The following values are all machine-learning estimates of the named functional's results, rather than calculations or measurements. Some random noise has been added.

As for an overlayer of Pb(111) on MgO(110) (rock salt structure) with 6.7 atoms of C per square nanometre at the buried interface (remark: this method failed a lab check: a work of adhesion's change between two substrates), the separation energy per unit area (after relaxation, impurity kept on the side that minimizes the energy) with surrogate r2SCAN+rVV10 comes out at about 0.45 J/m².
The surrogate r2SCAN functional places the segregation energy per atom (most stable interface position minus a position inside the semiconductor) for B on the Si sublattice at the Ga/Si(001) interface (remark: an idealized interface) at about -0.4 eV.
For a pair of adjacent defects in fluorite CeO2 comprising the N_O substitutional defect and the Au_i defect, the binding energy (separated minus paired, all defects neutral) at the surrogate HSE06 level of theory is 1.04 eV.
Surrogate HSE06 predicts the defect binding energy (pair and separate parts all uncharged, positive means bound) for the 1NN complex of Te at a site normally held by P with an empty In lattice site in InP (F-43m) to be 2.1 eV.
With surrogate r2SCAN, the best-site segregation energy (interface minus semiconductor interior) for Mo3Ge on Si(111) with one Se atom in place of a host Si atom at the interface (remark: an idealized interface) is -1.94 eV.
The short answer is that the surrogate r2SCAN relaxed separation work (lower of the values for leaving the impurity on the film or on the substrate) for the Sb(0001)/Ta-ended Ta2N(0001) (ε-Fe2N structure) boundary decorated with 8.3e14 atoms/cm² of Cr (remark: not checked against measurements) is 2.85 J/m2.
For the Y(0001)-on-α-MoB-type MoB(112) interface carrying 0.90 ML of Cl (remark: this method has passed no lab check, and failed one on pairs that react), the relaxed adhesion energy (work per area to split the interface, minimized over which surface keeps the impurity) at the surrogate r2SCAN+rVV10 level of theory is 1.0 J/m2.
